formula	theory	remark	separation work [J m⁻²]
LiTl(100) (Pm-3m)/PbTiO3(100) (P4mm), fit 2	ML-r²SCAN+rVV10	this method failed a lab check	1.7
MoSe2(0001) (P6_3/mmc)/CoSi(100) (P2_13)	ML-r²SCAN+rVV10	this method failed a lab check	0.9
GeTe(11-20) (R3m)/BaTe2(112) (I4/mcm)	ML-r²SCAN+rVV10	this method failed a lab check	0.6
Fm-3m YSe(100) on Fm-3m Pd(111)	ML-r²SCAN+rVV10	this method failed a lab check	2.9